Estimates, from a fitted model

# ML-estimated band-gap energy [eV]; ML-estimated elastic modulus E [gigapascals]; ML-estimated energy of formation [eV/atom]
Na2K4S3 (space group C2/m): 3.0 31 -1.31
HoIn3S6: 1.2 72 -1.14
BrCl3: 2.7 11 -0.15
K3ScV1.94Fe0.06O8: 2.9 73 -2.69
CsSnICl2: 2.1 24 -1.42
Ce2Tl8Pb2S9: 1.3 40 -0.84
Cs3Ce(SbS4)2: 2.1 24 -1.15
Ba3Sc2Cu2Se2O5 (space group I4/mmm): 2.7 110 -2.66
Cr2Fe0.92SSe3: 0.60 90 -0.64
Cu2ICl: 3.0 34 -0.52
Li6Zn6Eu3Sb8: 0.59 56 -0.66
Ba2HgSe3 (space group Cc): 1.9 48 -1.62
RbMn2P1.6As0.4: 0.9 58 -0.60
Nd2O0.06S2.94: 2.7 90 -2.41
Tb2IBrO2: 4.6 61 -3.13
Ge0.25Sn0.75O2: 3.8 270 -1.97
Ge0.06Sn0.94Se2: 1.2 43 -0.41
ReAsCl10O: 2.2 13 -0.75
CdSb2Sr2 (space group P6_3/mmc): 0.9 53 -0.90
Ru0.9Co0.1O2: 0.53 250 -1.11
Li5SnAs3: 0.9 71 -0.64
NaFeAsSe4: 1.3 25 -0.47
HgBe3S4: 3.3 110 -0.91
NaRhSe2: 0.9 76 -0.78
Li4Ba(SiSe3)2: 3.0 47 -1.29
AlYb(SeO3)3: 3.5 73 -1.92
TlIn0.04Ga0.96Se2: 1.6 40 -0.62
KCaZn2Au2O6F: 2.4 90 -1.54
EuMoH9: 2.4 50 -0.21
Li3AgO2: 3.1 100 -1.56
Cs2ZrCl4Br0.4I1.6: 3.0 19 -2.02
HInTe3O8: 3.8 57 -1.25